Estimates, from a fitted model

# ML-estimated band gap [eV]; ML-estimated coefficient of linear thermal expansion [×10⁻⁶ K⁻¹]
Al₀.₀₆B₀.₉₄N, 5.8 2.7
Tl₉TbSe₆, 0.74 20.1
ErIn₃Se₆, 1.2 12.5
Cs₂In₂SnS₆, 2.8 18.1
Ta2Cu3O8, 2.5 7.4
tetragonal Cu₁.₈₅Zn₀.₆₆Cd₀.₂₂Be₀.₂₂SnS₄.₁ (I4̄, No. 82), 1.5 9.5
Rb₁₁Mn₂Pd₃F₂₁, 2.8 22.8
AlTe4Tl2Ga, 1.1 15.8
K₆Ta₃.₇₃Nb₀.₂₇S₂₂, 2.0 28.4
Cd3Sn2GeP6, 1.3 5.8
Er₂SeI₂O₁₁, 4.2 16.7
cubic SrSe₀.₉₂S₀.₀₈ (Fm3̄m, No. 225), 3.8 14.9
Cu₁.₆₈Ag₀.₃₂ZnSnSe₄, 1.0 9.0
NiBi₃AsO₄, 1.4 13.8
CuLi₀.₄In₁.₆PSe₂, 1.2 9.6
IrB3As3, 1.2 5.8
monoclinic LiCd₀.₂Zn₀.₈InTe₃ (Cm, No. 8), 1.8 9.8
MgSiSb₂, 1.4 4.6
Na₂Nb₀.₇Ta₃.₃O₁₁, 3.7 8.6
Al₂Te₄Mn, 2.3 8.4
Rb2Na3SiP3, 1.9 26.0
Zn3PAgS6, 2.9 9.7
NdBiW₂Cl₆O₃₀, 3.9 23.3
Ni₀.₈₅Zn₀.₁₅N₂O₆, 3.7 23.3